Surrogate-model predictions

ZrTe (10-11)/K2PdCl4 (100) junction; estimated r²SCAN+rVV10 (remark: this method failed a lab check: work of separation); ideal work of separation (W_sep): 1.1 J/m^2
P4/mmm TaRu(101) on I41/amd Mo2N(001); estimated r²SCAN+rVV10; ideal work of separation (W_sep): 4.5 J/m^2
Re (0001)/LaZn (100) junction; estimated r²SCAN+rVV10; ideal work of separation (W_sep): 3.4 J/m^2
ZnSnSb2 (100)/YF3 (010) junction; estimated r²SCAN+rVV10; ideal work of separation (W_sep): 0.2 J/m^2
TaSb2 (20-1)/ZnPtF6 (01-12) junction; estimated r²SCAN+rVV10 (remark: this method failed a lab check: work of separation); ideal work of separation (W_sep): 0.7 J/m^2
Zr5Al3C (0001)/TlBiS2 (0001) junction; estimated r²SCAN+rVV10 (remark: this method failed a lab check: work of separation); ideal work of separation (W_sep): 2 J/m^2
Pt2Si (112)/HfB2 (0001) junction; estimated r²SCAN+rVV10; ideal work of separation (W_sep): 5 J/m^2
GaF3 (10-14)/SrZrN2 (10-14) junction; estimated r²SCAN+rVV10; ideal work of separation (W_sep): 1.1 J/m^2
Ti3Al (0001)/hexagonal Si3N4 (10-10) junction; estimated r²SCAN+rVV10 (remark: this method failed a lab check: work of separation); ideal work of separation (W_sep): 3.6 J/m^2
MnTe (10-10)/Mg3Sb2 (10-11) junction; estimated r²SCAN+rVV10; ideal work of separation (W_sep): 0.4 J/m^2
Zr3O (10-11)/TaAs (103) junction; estimated r²SCAN+rVV10; ideal work of separation (W_sep): 2.8 J/m^2
RuGe (100)/YTaO4 (11-1) junction; estimated r²SCAN+rVV10; ideal work of separation (W_sep): 1 J/m^2
YB12 (111)/Hf (0001) junction; estimated r²SCAN+rVV10; ideal work of separation (W_sep): 7.9 J/m^2
AuSn4 (010)/HfW2 (111) junction; estimated r²SCAN+rVV10; ideal work of separation (W_sep): 3.7 J/m^2
DyH2 (110)/B13C2 (01-12) junction; estimated r²SCAN+rVV10; ideal work of separation (W_sep): 3.3 J/m^2
HfGe2 (010)/GaP (100) junction; estimated r²SCAN+rVV10 (remark: this method failed a lab check: work of separation); ideal work of separation (W_sep): 2.3 J/m^2
CoAl (110)/LaCuOS (102) junction; estimated r²SCAN+rVV10 (remark: this method failed a lab check: work of separation); ideal work of separation (W_sep): 1.3 J/m^2
PrOCl (001)/hexagonal BN (0001) junction; estimated r²SCAN+rVV10; ideal work of separation (W_sep): 0.2 J/m^2
P4/nmm HfSiS(001) on C2/m CoGe(001); estimated r²SCAN+rVV10; ideal work of separation (W_sep): 1.6 J/m^2
P-3m1 Zr5Te6(10-11) on Fm-3m ThGe(100); estimated r²SCAN+rVV10; ideal work of separation (W_sep): 0.9 J/m^2
Pt3Si (11-1)/P (010) junction; estimated r²SCAN+rVV10 (remark: this method failed a lab check: work of separation); ideal work of separation (W_sep): 1.6 J/m^2
Ti2AlN (0001)/Ta2GaC (0001) junction; estimated r²SCAN+rVV10; ideal work of separation (W_sep): 5.8 J/m^2
hexagonal Co (10-10)/NiTe2 (0001) junction; estimated r²SCAN+rVV10; ideal work of separation (W_sep): 1.9 J/m^2
WC (10-10)/WN (10-10) junction; estimated r²SCAN+rVV10; ideal work of separation (W_sep): 3.5 J/m^2